formula; space group; functional; universal anisotropy
ScWN3; R3c, No. 161; ML-r2SCAN meta-GGA; 1.22
LiCuAu; Cmcm; ML-r2SCAN meta-GGA; 2.07
TaRh2Pt; P4/mmm, No. 123; ML-r2SCAN meta-GGA; 0.230
TbRuB2; Pnma; ML-r2SCAN meta-GGA; 0.190
Hf5NbGe4; P4/m, No. 83; ML-r2SCAN meta-GGA; 0.248
Ba3(LaO3)2; C2/m, No. 12; ML-r2SCAN meta-GGA; 0.57
Ba10Ir4RhO5; I4/mmm, No. 139; ML-r2SCAN+rVV10; 0.31
Cd2ZnSe2S; Cm, No. 8; ML-r2SCAN+rVV10; 0.81